According to ML-GW (G0W0 from r2SCAN), FrRbNi4B4O14 (P-1) has an estimated band-gap energy of 1.49 eV.
According to ML-HSE06 hybrid DFT, Co3RuB4 (Imm2) has an estimated band-gap energy of 0.00 eV.
According to ML-HSE06 hybrid DFT, Sr2ZrNbO6 (P2_1/c) has an estimated band-gap energy of 0.18 eV.
According to ML-HSE06 hybrid DFT, stannous fluoride (Cmcm) has an estimated band-gap energy of 4.04 eV.
According to ML-HSE06 hybrid DFT, Ca3InBi3Se2S7 (C2/c) has an estimated band-gap energy of 1.65 eV.
According to ML-HSE06 hybrid DFT, Ca2SmTaO6 (P2_1) (remark: 4f levels left out) has an estimated band-gap energy of 5.91 eV.
At the ML model of an optimally tuned hybrid with spin-orbit coupling level, LiBe2AlS4 (I-42m) shows an estimated band-gap energy of 5.04 eV.
According to ML-HSE06 hybrid DFT, NaMg(NH2)3 (P21/c) has an estimated band-gap energy of 3.94 eV.
According to ML-HSE06 hybrid DFT, Tl2K2GeS6 (Cc) has an estimated band-gap energy of 2.39 eV.
At the ML-HSE06 hybrid DFT level, La4HfZr3Pa4O24 (Pna2_1) shows an estimated band-gap energy of 4.84 eV.
At the ML-HSE06 hybrid DFT level, Ba2Y8Ti2In2Sb13 (R-3) shows an estimated band-gap energy of 0.00 eV.
According to ML-HSE06 hybrid DFT, BeSiAsP (I2_12_12_1) has an estimated band-gap energy of 1.55 eV.
At the ML-HSE06 hybrid DFT level, Ti3Ni12Ga (P-6m2) shows an estimated band-gap energy of 0.00 eV.
According to ML-HSE06 hybrid DFT, CdPd2F9 (P2_1/m) has an estimated band-gap energy of 1.54 eV.
According to ML-DD-RSH-CAM with spin-orbit coupling, SrCaZrTiO6 (F-43m) has an estimated band-gap energy of 5.12 eV.
At the ML-HSE06 hybrid DFT level, K6LiF12 (R-3) shows an estimated band-gap energy of 2.15 eV.
At the ML-HSE06 hybrid DFT level, CaLaAlSiN4 (P2_1) shows an estimated band-gap energy of 3.62 eV.
According to ML-GW (G0W0 from r2SCAN), Nb2O5 (C2/m) has an estimated band-gap energy of 3.94 eV.
According to an ML model of an optimally tuned hybrid with spin-orbit coupling, Zn3Ga2S6 (R3) has an estimated band-gap energy of 3.70 eV.
According to ML-HSE06 hybrid DFT, Y2Si3O9 (P63/m) has an estimated band-gap energy of 6.67 eV.
According to ML-HSE06 hybrid DFT, La4Si4Pd3W4C4 (C2/m) has an estimated band-gap energy of 0.00 eV.
According to ML-HSE06 hybrid DFT, Fr6Pu3Be4P2S10 (C2/c) has an estimated band-gap energy of 1.15 eV.
According to ML-HSE06 hybrid DFT, Sc3ZnGa2 (P-3m1) has an estimated band-gap energy of 0.00 eV.
At the ML-HSE06 hybrid DFT level, Ca2BiCrSe5 (Cmc2_1) shows an estimated band-gap energy of 1.05 eV.
According to ML-HSE06 hybrid DFT, Sn3I4F2 (P-3m1) has an estimated band-gap energy of 2.22 eV.
According to ML-HSE06 hybrid DFT, MgInGa2AsSe4 (P1) has an estimated band-gap energy of 2.10 eV.
At the ML-HSE06 hybrid DFT level, Ba4P6N12O (I-43m) shows an estimated band-gap energy of 4.86 eV.
At the ML-HSE06 hybrid DFT level, VSe3 (P2_1/m) shows an estimated band-gap energy of 0.22 eV.
At the ML-HSE06 hybrid DFT level, SrRuWO6 (C2/c) shows an estimated band-gap energy of 2.09 eV.
At the ML-HSE06 hybrid DFT level, Na2(BH4)Cl (P3) shows an estimated band-gap energy of 7.06 eV.
According to ML-HSE06 hybrid DFT, LiKGa2O4 (Pbca) has an estimated band-gap energy of 4.94 eV.
According to ML-HSE06 hybrid DFT, K3RbBi4F16 (P21) has an estimated band-gap energy of 6.00 eV.